crystal  symmetry  case  method  remark  result
Sc₂Th₂O₇(0 1 0) surface  P2₁/c, No. 14  -  ML-r2SCAN  -  surface energy γ 1.11 J/m^2
NbWPt6  P-6m2  -  ML-r2SCAN  -  E_form -0.46 eV/atom
Hf-Ba-O glass (cation ratio Hf:Ba = 51:49)  -  -  ML-r2SCAN with HSE06's shift  a learned potential made the glass; this method failed a lab check  estimated Tauc bandgap Eg 5.12 eV
K8Be9Zn3Se16  Pbam  -  ML-r2SCAN and HSE06  -  high-frequency dielectric constant ε∞ 4.28
ZnMn4O5  I4/m  (001) surface  ML-r2SCAN+U  -  E_vac − E_VBM 4.16 eV
amorphous SiO2/HfO2 with an oxide layer of 50% Dy and 50% W  -  -  ML-r2SCAN  a learned potential made the glass; this method failed a lab check; the HfO2 is largely crystalline  ΔVth -0.214 V
Li₂Ga₂SnSiS₈(1 0 1̄) surface  C2, No. 5  -  an ML model of the study of adsorption in HSE06+D4 (starting from r2SCAN's structures)  -  E_ads of CO (HSE06+D4) -0.54 eV
Zr-doped Ta₂O₅ glass (6 cation % Zr)  -  -  ML-r2SCAN+rVV10  a learned potential made the glass  density ρ 7.42 g/cm3
monolayer MoSSe (S side down) on RuAl(110)  -  -  ML-r2SCAN+rVV10  -  unrelaxed work of separation W_sep 1.64 J/m^2
amorphous Fe64Hf20B16  -  -  ML-r2SCAN  a learned potential made the glass  formation energy -0.03 eV/atom
Al-Nb-Hf-Ca-O glass (cation ratio Al:Nb:Hf:Ca = 46:23:16:15)  -  -  ML-r2SCAN+rVV10  a learned potential made the glass  density ρ 4.72 g/cm3
Sr₂Zn₂B₆O₁₃  P1̄, No. 2  -  ML-r2SCAN+rVV10  -  estimated band gap Eg 4.83 eV